# Surrogate-model predictions for possibly hypothetical materials (not first-principles results)

We ran ML-r2SCAN+rVV10 on Sr<sub>2</sub>SiO<sub>2</sub>Se<sub>2</sub> (P2<sub>1</sub>/m) and found that its mass-specific isochoric heat capacity at 298 K is 0.38 J/g·K.
We ran ML-r2SCAN+U on CaCo<sub>2</sub>(PO<sub>4</sub>)<sub>2</sub> (R-3) and found that its mass-specific isochoric heat capacity at 298 K is 0.64 J/g·K.
We ran ML-r²SCAN on HfThO<sub>4</sub> (P321) and found that its mass-specific isochoric heat capacity at 298 K is 0.25 J/g·K.
When BiMn(PrO<sub>3</sub>)<sub>2</sub> (P-1) is calculated with ML-r2SCAN+U, the mass-specific isochoric heat capacity at 298 K is 0.33 J/g·K.
We ran ML-r²SCAN on Rb<sub>2</sub>As<sub>4</sub>Ir<sub>10</sub>W<sub>3</sub>Se<sub>28</sub> (C2/m) and found that its mass-specific isochoric heat capacity at 298 K is 0.21 J/g·K.
When NiBiSe<sub>2</sub> (I-42d) is calculated with ML-r²SCAN, the mass-specific isochoric heat capacity at 298 K is 0.23 J/g·K.
When TmNiBi (F-43m) is calculated with ML-r²SCAN, the mass-specific isochoric heat capacity at 298 K is 0.17 J/g·K.
When Sr3OTe2 (Pnma) is calculated with ML-r2SCAN+rVV10, the mass-specific isochoric heat capacity at 298 K is 0.27 J/g·K.